Surrogate-model predictions

Formula & Space group & Case & Method & Result \\
\hline
rhombohedral perovskite LaAlO3 & - & S substituting for O adjacent to the La vacancy (SO–VLa) & ML-estimated HSE06 & binding energy (positive if they attract) (between neutral defects) 4.97 eV \\
InGaZnO4 & P2/m & Na on Ga's site next to Sb on Zn's site, an ordered alloy & estimated HSE06 & binding energy (positive if they attract) (Na_Ga(-2) + Sb_Zn(+2) → Na_Ga–Sb_Zn(0)) 1.44 eV \\
zinc-blende InP & F-43m & Cl on P's site next to F on P's site & ML-estimated HSE06 & binding energy (positive if they attract) (Fermi level at mid-gap) 0.1 eV \\
C & Fd-3m, no. 227 & complex formed by an As substitutional and a Mn substitutional & ML-predicted HSE06 & binding energy (positive if they attract) (As_C(+1) + Mn_C(0) → As_C–Mn_C(+1)) 0.05 eV \\